Surrogate-model predictions

surrogate HSE06 gives the Mg_C substitutional defect next to one K atom in an interstitial position in diamond (remark: shallow levels aren't counted) a transition level above valence band (+1/0) of 1.76 eV.
estimated HSE06 gives a complex of Ta on the Ga site and interstitial Ga in β-Ga2O3 (remark: shallow levels aren't counted) a ε(+3/+1) − E_V of 3.52 eV.
estimated HSE06 gives the Sr-on-Ga substitution in the first coordination shell of an extra F atom between lattice sites in InGaZnO4 in P2/m (an ordered alloy) (remark: shallow levels aren't counted) a transition level for -1/-2 relative to the VBM of 1.39 eV.
estimated HSE06 predicts that K substituting for Hf next to C on the O sublattice in monoclinic HfO2 (remark: shallow levels aren't counted) has a ε(+3/+1) − E_V of 2.36 eV.